Surrogate-model predictions

formula	theory	work of separation [J m⁻²]
Ba2ZrO4(001) [I4/mmm] on MgI2(0001) [P-3m1]	ML-predicted r²SCAN+rVV10	0.23